Every entry in this file is a machine-learned estimate of what the listed functional would return, not a calculated or measured result. Some random noise has been added.

Surrogate r2SCAN | one Sn atom in place of a host Si atom at the plane of contact between RuZn3 and Si(001) (remark: an idealized interface) | best-site segregation energy (interface minus semiconductor interior) | -0.3 eV
For a system consisting of interstitial Sc at the interface that SiGe(001) forms with Rh2Si (remark: an idealized interface), the surrogate r2SCAN dopant segregation energy is -2.90 eV.
Property: interface segregation energy (lowest-energy interface site minus semiconductor bulk site); system: the Sr5Ge3 (relaxed from COD 8101451)/SiGe(001) heterointerface hosting interstitial Li (remark: an idealized interface); surrogate r2SCAN value: -0.67 eV.
With exchange and correlation described by surrogate r2SCAN, the segregation energy (final minus initial energy as the dopant leaves the semiconductor interior for the best interface site) for a single Al interstitial at the interface that Si(001) forms with amorphous Al2O3 (remark: an idealized interface; a learned potential made the glass) is -2.04 eV.
In the case of an extra Li atom between lattice sites at the Si(110) face beneath a layer of Sr5Ge3 (remark: an idealized interface), the best-site segregation energy from surrogate r2SCAN is -0.5 eV.
The surrogate r2SCAN functional places the interfacial segregation energy (energy at the preferred interface site, taking the semiconductor interior as zero) for an interface between CaGe and Ge(001) containing an extra B atom between lattice sites (remark: an idealized interface) at about -2.1 eV.
For the segregation energy (dopant energy at the best interface site minus that inside the semiconductor) of the Ge-on-Si substitution where Ta2Co meets Si(001) (remark: an idealized interface), surrogate r2SCAN yields -0.2 eV.
